{"compound": "K4CaF6", "space_group": "R-3c", "method": "ML-r2SCAN", "bulk modulus [GPa]": 32.7}
{"compound": "Ti2W7C10", "space_group": "P4/mmm", "method": "ML-r2SCAN", "bulk modulus [GPa]": 360}
{"compound": "Sr2ThRh8PbGe6Si2", "space_group": "P4/mmm", "method": "ML-r2SCAN", "bulk modulus [GPa]": 105}
{"compound": "CuZnVSe4", "space_group": "Cmcm", "method": "ML-PBEsol", "bulk modulus [GPa]": 55}
{"compound": "Rh4In3La", "space_group": "P6mm", "method": "ML-r2SCAN", "bulk modulus [GPa]": 130}
{"compound": "CaZnOSe", "space_group": "P6_3mc", "method": "ML-r2SCAN", "bulk modulus [GPa]": 69}
{"compound": "Sr2In2Cu4Se2O3", "space_group": "Pmma", "method": "ML-r2SCAN", "bulk modulus [GPa]": 72}
{"compound": "Ni7Sn7ClF29", "space_group": "P-1", "method": "ML-r2SCAN", "bulk modulus [GPa]": 33.4}
{"compound": "La2Cu3AgGe4", "space_group": "P-4m2", "method": "ML-r2SCAN", "bulk modulus [GPa]": 98}
{"compound": "strontium orthoborate", "space_group": "Pnnm", "method": "ML-r2SCAN", "bulk modulus [GPa]": 81}
{"compound": "Zn12GaB3Sb8Te10", "space_group": "P2_1", "method": "ML-r2SCAN+rVV10", "bulk modulus [GPa]": 55}
{"compound": "(NSe4)Cl·3HF", "space_group": "P1", "method": "ML-r2SCAN+rVV10", "bulk modulus [GPa]": 15.7}
{"compound": "Eu2Pt3AuAl4", "space_group": "P-4m2", "method": "ML-r2SCAN", "bulk modulus [GPa]": 109}
{"compound": "La5Bi3", "space_group": "Pca2_1", "method": "ML-r2SCAN+rVV10", "bulk modulus [GPa]": 50.1}
{"compound": "Y3NiGa10", "space_group": "Pmmm", "method": "ML-r2SCAN", "bulk modulus [GPa]": 87}
{"compound": "Y2Sc2ZnPd2", "space_group": "R-3m", "method": "ML-r2SCAN", "bulk modulus [GPa]": 79}